This document contains no calculations or measurements, only machine-learned estimates of what each named method would give. Some random noise has been added.

Question: For a single Ta atom replacing B and an interstitial Pd atom in adjacent positions in the BAs lattice, what is the pair stabilization energy (energy saved by combining two neutral defects into a neutral complex) in estimated HSE06? Answer: 3.1 eV.
Estimated r2SCAN relaxed interfacial work of separation for a film of Fe(110) on fluorite-type SrF2(111) with 4.6 atoms/nm² of B at the interface (remark: not checked against measurements): 0.6 J/m².
If you need the dopant segregation energy (best interface site relative to the semiconductor interior, negative if the interface is preferred) for one P atom in place of a host Si atom at the interface of Zr (hcp) on Si(111) (remark: an idealized interface), estimated r2SCAN gives -1.59 eV.
The estimated HSE06 functional places the binding energy (drop in energy from two distant neutral defects to one neutral pair) for the Sc_Ge substitutional defect as a nearest neighbour of the H interstitial in rutile GeO2 at 3.42 eV.
[estimated HSE06] The binding energy (neutral pair relative to its separate neutral parts, positive if bound) for a complex of Sc at an interstitial site and a single Bi atom replacing N at nearest-neighbour separation in bulk hexagonal BN is 0.75 eV.
The estimated r2SCAN+rVV10 data give the relaxed work of separation (impurity left on the energetically preferred surface) for an interface holding 2.0 F atoms per square nanometre between Tl(0001) and Si2N2O(110) (sinoite structure) (remark: this method failed its lab check) as 1.1 J/m².
For the O interstitial at the interface of Sr (fcc) on Ge(111) (remark: an idealized interface), estimated r2SCAN gives the best-site segregation energy as about -2.8 eV.
What does estimated HSE06 give for the neutral-pair binding energy of the Ag-on-In substitution and a single O vacancy side by side in InGaZnO4? 3.6 eV.
With the estimated r2SCAN functional, the segregation energy (final minus initial energy as the dopant leaves the semiconductor interior for the best interface site) for a substitutional B atom sitting between the amorphous Hf0.7Al0.3O1.59N0.18 film and the SiGe(001) surface (remark: an idealized interface; a learned potential made the glass) works out to -1.0 eV.
For the relaxed work of separation (cost per unit area of detaching the film, with the impurity on the more favourable face) for Au(001) on ZrSiO4(101) (zircon structure) with a sheet density of 1.1e15 S atoms per cm² where the two meet (remark: not checked against measurements), the estimated r2SCAN value is 0.25 J/m2.
For a system consisting of CuZn(110) on Mg-ended cubic perovskite-type KMgF3(001) with 4.2e14 atoms/cm² of Al where the two meet (remark: not checked against measurements), the estimated r2SCAN work of adhesion (energy per area to part the interface into relaxed surfaces, leaving the impurity where the energy is lower) is 0.5 J/m2.
The estimated r2SCAN result for the segregation energy (dopant energy at the best interface site minus that inside the semiconductor) of the F_i defect placed at the amorphous Zr0.8Sc0.2O1.9-on-Ge(001) interface (remark: an idealized interface; a learned potential made the glass) is -1.6 eV.
The short answer is that the estimated HSE06 defect-defect binding energy for an extra N atom between lattice sites and Ni at a site normally held by Be side by side in BeO (remark: all defects neutral) is 6.17 eV.
For a system consisting of Bi(0001)/YVO4(100) (zircon structure) with C at a coverage of 0.62 ML between film and substrate (remark: this method failed a lab check: a work of adhesion's change between two substrates), the estimated r2SCAN+rVV10 relaxed separation work (lower of the values for leaving the impurity on the film or on the substrate) is 0.30 J/m².
Entry for the Pt(111)/Ga-ended 211 MAX-type Ti2GaC(0001) interface with Al at an areal density of 8.8 nm^-2 (remark: not checked against measurements): estimated r2SCAN relaxed separation work (lower of the values for leaving the impurity on the film or on the substrate) = about 2.4 J/m2.
